Surrogate-model predictions

1. fcc Rh(100)/antifluorite Na2O(111) interface: estimated r²SCAN+rVV10 (remark: this method failed a lab check: work of separation) interface separation energy 0.71 J/m2
2. monoclinic NbTe2(20-1)/cubic La(111) interface: estimated r²SCAN+rVV10 interface separation energy 2.16 J/m2
3. rhombohedral NiS(11-20)/C40 TaGe2(10-10) interface: estimated r²SCAN+rVV10 interface separation energy 2.24 J/m2
4. pyrochlore Bi2Ru2O7(100)/fcc Pb(110) interface: estimated r²SCAN+rVV10 interface separation energy 1.31 J/m2
5. P63/mmc Be(10-11) on R-3m Sr3P2O8(01-15): estimated r²SCAN+rVV10 (remark: this method failed a lab check: work of separation) interface separation energy 0.93 J/m2
6. rutile IrO2(100)/cubic MgAg(110) interface: estimated r²SCAN+rVV10 interface separation energy 3.76 J/m2
7. I-4 Ni3P(110) on P63/mmc Tm(10-11): estimated r²SCAN+rVV10 interface separation energy 3.64 J/m2
8. fcc Cu(111)/cubic Sr3SnO(100) interface: estimated r²SCAN+rVV10 interface separation energy 1.79 J/m2
9. cubic CsAu(110)/tetragonal CuGaS2(110) interface: estimated r²SCAN+rVV10 interface separation energy 0.71 J/m2
10. cubic NiMnSb(110)/tetragonal Ni3P(100) interface: estimated r²SCAN+rVV10 interface separation energy 2.86 J/m2
11. cubic Pd3Sn(100)/monoclinic Ni3Sn4(001) interface: estimated r²SCAN+rVV10 interface separation energy 3.59 J/m2
12. Fm-3m Na2Te(110) on Pnnm RuSb2(110): estimated r²SCAN+rVV10 interface separation energy 0.51 J/m2
13. CsCl-type TmTl(100)/hexagonal MoS2(0001) interface: estimated r²SCAN+rVV10 (remark: this method failed a lab check: work of separation) interface separation energy 1.99 J/m2
14. fcc Pt(110)/hexagonal WN(10-12) interface: estimated r²SCAN+rVV10 interface separation energy 5.83 J/m2
15. B2 YAg(110)/cubic LaTe(100) interface: estimated r²SCAN+rVV10 interface separation energy 1.2 J/m2
16. 1T-PtTe2(0001)/rhombohedral Th3N4(0001) interface: estimated r²SCAN+rVV10 (remark: this method failed a lab check: work of separation) interface separation energy 0.74 J/m2
17. β-PbF2(111)/zinc-blende AlSb(110) interface: estimated r²SCAN+rVV10 interface separation energy 0.97 J/m2
18. pyrochlore Bi2Ru2O7(100)/tetragonal CaO2(001) interface: estimated r²SCAN+rVV10 (remark: this method failed a lab check: work of separation) interface separation energy 1.36 J/m2
19. C2/m NbSb2(20-1) on R-3m SnSb2Te4(0001): estimated r²SCAN+rVV10 (remark: this method failed a lab check: work of separation) interface separation energy 0.4 J/m2
20. monoclinic TiS3(10-1)/cubic Si(111) interface: estimated r²SCAN+rVV10 interface separation energy 1.72 J/m2
21. chalcopyrite CaGeN2(110)/monoclinic LuNbO4(010) interface: estimated r²SCAN+rVV10 interface separation energy 1.2 J/m2
22. P-421m BaS3(101) on Fm-3m CaS(100): estimated r²SCAN+rVV10 interface separation energy 0.36 J/m2
23. hexagonal Pt2Ge(10-11)/tetragonal Hf2Si(001) interface: estimated r²SCAN+rVV10 interface separation energy 4.98 J/m2
24. Im-3m Na(110) on R-3c Ni3C(01-12): estimated r²SCAN+rVV10 interface separation energy 1.71 J/m2
25. cubic Ir(100)/tetragonal AlInP2(112) [zincblende (110)] interface: estimated r²SCAN+rVV10 (remark: this method failed a lab check: work of separation) interface separation energy 4.06 J/m2
26. cubic CoSi2(110)/bcc Cs(110) interface: estimated r²SCAN+rVV10 interface separation energy 1.17 J/m2
27. hexagonal Be(10-11)/cubic InSb(111)A interface: estimated r²SCAN+rVV10 (remark: this method failed a lab check: work of separation) interface separation energy 1.23 J/m2
28. hexagonal CaAgP(10-10)/cubic ZrO2(111) interface: estimated r²SCAN+rVV10 interface separation energy 1.07 J/m2
29. hexagonal Zr(10-11)/tetragonal CoPt(100) interface: estimated r²SCAN+rVV10 interface separation energy 4.99 J/m2
30. tetragonal Zr5Te4(110)/tetragonal Hf3Te2(001) interface: estimated r²SCAN+rVV10 interface separation energy 0.65 J/m2
31. CrB-type TaB(010)/tetragonal ZrO2(001) interface: estimated r²SCAN+rVV10 (remark: this method failed a lab check: work of separation) interface separation energy 2.99 J/m2
32. R-3m Bi(0001) on Pm-3m YAg(110): estimated r²SCAN+rVV10 interface separation energy 1.36 J/m2